Estimates, from a fitted model

Meanwhile, the ML-estimated fusion temperature of SZn₂ (Fd3̄m) is 1654 K.
Meanwhile, the ML-estimated fusion temperature of Cl₆K₃Rh is 704 K.
Meanwhile, the ML-estimated fusion temperature of CdHF is 712 K.